Estimates, from a fitted model

# ML-estimated ε_∞; ML-estimated enthalpy of formation [eV/atom]; ML-estimated band gap [eV]; ML-estimated zero-frequency dielectric constant; ML-estimated shear modulus [GPa]
Al2 Ba1 Fe2 O7 = 3.37, -2.69, 3.0, 10, 40.3
cubic manganese(I) bromide (MnBr) (F-43m) = 4.33, -0.83, 3.4, 7.2, 11.3
Fe0.9Cu0.1Cr2O4 = 5.1, -2.12, 2.4, 13, 65
Tl2Se3 = 10.7, -0.23, 1.1, 28, 9.1
Al1 K1 S2 = 3.63, -1.56, 4.5, 7.8, 12.0
Fe4 Ge3 O12 = 4.30, -1.80, 2.3, 13, 67
S3 Si1 Tb1 = 6.1, -1.61, 2.8, 13, 27.4
I41/amd GdWO4 = 4.49, -2.92, 1.7, 15, 64